Estimated by a model fitted to DFT

According to estimated HSE, interstitial Cl next to interstitial Ni in zinc-blende GaAs in F-43m (remark: shallow levels aren't counted) has a transition level above valence band (0/-1) of 0.76 eV.
At the ML-HSE level, a tungsten dopant on a zirconium site adjacent to a magnesium dopant on a zirconium site in monoclinic zirconia in P21/c, no. 14 (remark: shallow levels aren't counted) shows a transition level above valence band (-1/-2) of 3.98 eV.
According to surrogate HSE, a scandium dopant on a hafnium site adjacent to a copper dopant on a hafnium site in orthorhombic hafnium oxide in Pca21, no. 29 (remark: shallow levels aren't counted) has a transition level above valence band (-3/-4) of 3.1 eV.
According to ML-predicted HSE, nitrogen at a substitutional site adjacent to gallium at a substitutional site in cubic diamond (carbon) (remark: shallow levels aren't counted) has a transition level above valence band (0/-1) of 4.8 eV.
At the ML-predicted HSE level, interstitial copper adjacent to a barium dopant on a zinc site in zinc oxide (remark: shallow levels aren't counted) shows a transition level above valence band (+2/+1) of 0.87 eV.
At the ML-estimated HSE level, a zinc dopant on a silicon site adjacent to antisite carbon on the silicon sublattice in 3C-silicon carbide (remark: shallow levels aren't counted) shows a transition level above valence band (-1/-2) of 1.34 eV.
At the estimated HSE level, interstitial fluorine adjacent to a molybdenum dopant on an aluminum site in aluminum arsenide (remark: shallow levels aren't counted) shows a transition level above valence band (0/-1) of 1.59 eV.
At the estimated HSE level, a zinc dopant on a tin site adjacent to a phosphorus dopant on a tin site in rutile tin dioxide (remark: shallow levels aren't counted) shows a transition level above valence band (0/-1) of 1.11 eV.
According to estimated HSE, Na on Be's site next to Zn on Be's site in wurtzite BeO in P63mc (remark: shallow levels aren't counted) has a transition level above valence band (-1/-3) of 8.91 eV.
According to ML-predicted HSE, a nitrogen dopant on an oxygen site adjacent to an aluminum dopant on a silicon site in α-quartz silica (remark: shallow levels aren't counted) has a transition level above valence band (0/-1) of 3.03 eV.
At the surrogate HSE level, interstitial lithium adjacent to interstitial carbon in zircon-type ZrSiO4 (remark: shallow levels aren't counted) shows a transition level above valence band (+2/+1) of 2.9 eV.
According to ML-predicted HSE, an oxygen vacancy adjacent to a zinc dopant on a hafnium site in monoclinic ordered Hf0.5Zr0.5O2 in Pc, no. 7 (ordered mixed crystal) (remark: shallow levels aren't counted) has a transition level above valence band (+2/0) of 0.92 eV.
According to ML-predicted HSE, a phosphorus dopant on a gallium site adjacent to a phosphorus dopant on a gallium site in gallium nitride (remark: shallow levels aren't counted) has a transition level above valence band (+4/+2) of 1.71 eV.
According to ML-estimated HSE, a molybdenum dopant on a gallium site adjacent to a barium dopant on a gallium site in monoclinic gallium oxide (remark: shallow levels aren't counted) has a transition level above valence band (0/-1) of 3.6 eV.
At the estimated HSE level, Na on Al's site next to Re on Al's site in θ-Al2O3 in C2/m (remark: shallow levels aren't counted) shows a transition level above valence band (0/-1) of 3.34 eV.
At the ML-predicted HSE level, a rhenium dopant on a silicon site adjacent to a lithium dopant on a silicon site in β-silicon nitride (remark: shallow levels aren't counted) shows a transition level above valence band (0/-1) of 1.5 eV.
At the estimated HSE level, a manganese dopant on an indium site adjacent to a lanthanum dopant on an indium site in bixbyite indium oxide in Ia-3, no. 206 (remark: shallow levels aren't counted) shows a transition level above valence band (+1/0) of 1.48 eV.
According to ML-estimated HSE, a phosphorus dopant on an oxygen site adjacent to a gallium dopant on a germanium site in argutite (germanium dioxide) (remark: shallow levels aren't counted) has a transition level above valence band (-1/-2) of 2.74 eV.
At the surrogate HSE level, a tungsten self-interstitial adjacent to a copper dopant on a tungsten site in 2H-tungsten disulfide (remark: shallow levels aren't counted) shows a transition level above valence band (0/-1) of 0.63 eV.
According to estimated HSE, interstitial hydrogen adjacent to interstitial cobalt in silicon (remark: shallow levels aren't counted) has a transition level above valence band (+2/0) of 0.06 eV.
According to ML-predicted HSE, an oxygen dopant on a nitrogen site adjacent to a gallium dopant on a boron site in zinc-blende boron nitride (remark: shallow levels aren't counted) has a transition level above valence band (0/-1) of 4.93 eV.
According to ML-predicted HSE, an oxygen vacancy adjacent to a silver dopant on a lanthanum site in A-lanthanum oxide (remark: shallow levels aren't counted) has a transition level above valence band (-1/-2) of 4.3 eV.